These calculated values have been blurred a little, so none is exact

approximate HSE06 gives La on Hf's site next to S on O's site in monoclinic HfO2 (remark: a level of La_Hf–S_O may be missing) a +1/-1 thermodynamic level (from VBM) of 2.45 eV. approximate HSE06 gives Sn on the Si sublattice immediately neighbouring Se at a site normally held by Si in silicon a position of the +1/0 level above the VBM of 0.94 eV.